* rhombohedral Ag8SnIn3 (R3m, no. 160): ML-DFT (r2SCAN) imaginary dielectric function ε2 (interband only) at 1.5 eV 31.4